crystal; space group; case; theory; remark; result
glassy calcium-antimony-selenium (18 at.% Ca, 44 at.% Sb and 38 at.% Se); -; -; ML-r²SCAN; a learned potential made the glass; static dielectric constant ε0 29
Na2Tl2P2O7; Imm2; -; ML-r²SCAN; -; formation energy from the elements -2.1 eV/atom
amorphous Fe56Cr34Si10 oxide; -; -; ML-r2SCAN+rVV10; a learned potential made the glass; formation energy E_f -2.2 eV/atom
1L MoSSe (Se side down) on a Pb (111) electrode; -; -; ML-r2SCAN+rVV10 with HSE06 band edges; this method failed a lab check; Schottky barrier height for electrons 0.6 eV
Ti₅Si₃/GaP (110) interface; -; -; ML-r²SCAN; -; areal energy density of the interface 0.4 J m-2
La3AgZn3; Imm2; (112) surface; ML-RPBE; -; ΔE_O (RPBE) -2.5 eV
lanthanum(III) selenite; Pnma, no. 62; Br_O center, in the growth that favours it most; ML-r2SCAN with HSE06 band edges; further charges may be stable; defect formation energy at mid-gap 1.6 eV
intermetallic La₅Ir₃Al₂; I2₁3, no. 199; -; ML-r²SCAN; -; G-modulus 21 GPa